| formula | space group | system | functional | formation energy of a pair of neighbouring anti-site defects [eV] |
|---|---|---|---|---|
| Ca$_{3}$ZnIn$_{2}$ | Cmmm | paired In-on-Zn and Zn-on-In antisites, charge: 0 | ML-r2SCAN | 0.05 |
| Ca$_{6}$Zn$_{2}$Ag | Immm | paired Ag-on-Zn and Zn-on-Ag antisites, charge: 0 | ML-r2SCAN | 0.04 |
| Sc$_{3}$TcN$_{4}$ | Pm-3m | paired Tc-on-Sc and Sc-on-Tc antisites, charge: 0 | ML-r2SCAN | 0.88 |
| K$_{2}$Ga$_{2}$As$_{2}$O$_{7}$ | P-3m1 | paired Ga-on-As and As-on-Ga antisites, charge: 0 | ML-r2SCAN | 2.39 |
| TiMnGe | P-62m | Mn and Ti on each other's sites, charge: 0 | ML-r2SCAN | 1.24 |
| Zr$_{6}$RhBi$_{2}$ | P-62m | paired Bi-on-Rh and Rh-on-Bi antisites, charge: 0 | ML-r2SCAN | 1.58 |
| sodium lanthanum sulfate | P-1 | paired S-on-O and O-on-S antisites, charge: 0 | ML-r2SCAN+rVV10 | 4.25 |
| Ga$_{6}$Ni$_{3}$Ge$_{4}$Ir$_{2}$Pt$_{5}$ | Pmm2 | paired Ni-on-Pt and Pt-on-Ni antisites, charge: 0 | ML-r2SCAN | -0.09 |
| Rh$_{4}$Ge$_{11}$ | P-1 | paired Ge-on-Rh and Rh-on-Ge antisites, charge: 0 | ML-r2SCAN | 2.07 |
| μ-Nb$_{6}$Ni$_{7}$ | - | paired Ni-on-Nb and Nb-on-Ni antisites, charge: 0 | ML-r2SCAN | 0.70 |
| CuCd$_{2}$GaS$_{4}$ | I-4 | paired Cu-on-Cd and Cd-on-Cu antisites, charge: 0 | ML-r2SCAN | 0.29 |
| Mn2FeC | Pnma | Mn and C on each other's sites, charge: 0 | ML-r2SCAN | 2.81 |
| Ag$_{4}$Zn$_{3}$Al | P4/mmm | paired Ag-on-Al and Al-on-Ag antisites, charge: 0 | ML-r2SCAN | 0.01 |
| B$_{2}$H$_{6}$ClCuN$_{7}$ | P2$_{1}$/c | paired Cl-on-N and N-on-Cl antisites, charge: 0 | ML-r2SCAN+rVV10 | 2.12 |
| Bi$_{2}$(HPO$_{3}$)$_{3}$ | P6$_{3}$/m | paired H-on-O and O-on-H antisites, charge: 0 | ML-r2SCAN+U | 1.88 |
| L21 Ru$_{2}$NbAl | - | paired Al-on-Nb and Nb-on-Al antisites, charge: 0 | ML-r2SCAN | 1.29 |
| gadolinium oxycyanamide | Cm | paired N-on-O and O-on-N antisites, charge: 0 | ML-r2SCAN | 2.41 |
| MgNi$_{3}$B$_{2}$ | P6$_{4}$22 | paired Mg-on-Ni and Ni-on-Mg antisites, charge: 0 | ML-r2SCAN | 2.39 |
| LiSnS$_{2}$ | P-3m1 | paired Li-on-Sn and Sn-on-Li antisites, charge: 0 | ML-r2SCAN | 0.62 |
| Hf$_{3}$Co$_{8}$Cu | R3m | paired Cu-on-Hf and Hf-on-Cu antisites, charge: 0 | ML-r2SCAN | -0.14 |
| Tl$_{4}$GeS$_{4}$ | Pa-3 | paired Ge-on-Tl and Tl-on-Ge antisites, charge: 0 | ML-r2SCAN | 1.71 |
| ZrTaC$_{2}$ | P4/mmm | paired Ta-on-Zr and Zr-on-Ta antisites, charge: 0 | ML-r2SCAN | -0.11 |
| BaNi$_{2}$As$_{2}$ | I4/mmm | paired As-on-Ni and Ni-on-As antisites, charge: 0 | ML-r2SCAN | 2.90 |
| BaSrSb$_{2}$O$_{7}$ | Immm | paired Ba-on-Sr and Sr-on-Ba antisites, charge: 0 | ML-r2SCAN | 0.41 |
| PdNbO$_{4}$ | Pc | paired Nb-on-Pd and Pd-on-Nb antisites, charge: 0 | ML-r2SCAN | 0.12 |
| La$_{3}$As$_{10}$P$_{5}$ | P6$_{3}$ | paired La-on-As and As-on-La antisites, charge: 0 | ML-r2SCAN | 3.11 |
| Mg$_{2}$Pd$_{6}$Be | Fm-3m | paired Pd-on-Mg and Mg-on-Pd antisites, charge: 0 | ML-r2SCAN | 1.56 |
| Zn$_{2}$AsN$_{3}$ | Cmc2$_{1}$ | paired As-on-Zn and Zn-on-As antisites, charge: 0 | ML-r2SCAN | 3.83 |
| YMg$_{4}$Pd | Pmma | paired Pd-on-Y and Y-on-Pd antisites, charge: 0 | ML-r2SCAN | 2.17 |
| Ti$_{5}$GaC$_{2}$N$_{2}$ | C2 | paired Ga-on-N and N-on-Ga antisites, charge: 0 | ML-r2SCAN | 4.90 |
| MnZn$_{12}$ | Im-3 | paired Zn-on-Mn and Mn-on-Zn antisites, charge: 0 | ML-r2SCAN | 0.68 |
| CsCuMgS$_{2}$ | Cmme | paired Cu-on-Cs and Cs-on-Cu antisites, charge: 0 | ML-r2SCAN | 2.81 |